Estimates, from a fitted model

# ML-estimated volume per atom V₀ [Å³]; ML-estimated Young's modulus [GPa]; ML-estimated bulk modulus B [GPa]; ML-estimated Knoop hardness [GPa]
Al9Fe3Si: 14.06, 200, 121, 7.5
PrHo0.057Sc0.893Sb (space group I4/mmm): 27.2, 94, 66, 3.5
ScPH5CO7: 10.56, 41.5, 31.4, 2.6
ScInO3: 12.48, 199, 181, 9
ZrNbI7: 37.6, 20.8, 11.9, 1.2
GdV3H12O15: 10.19, 46.2, 39.7, 2.3
Rb2Gd2Hf3O10: 14.75, 182, 132, 8
Li5IO6: 9.08, 122, 76, 3.1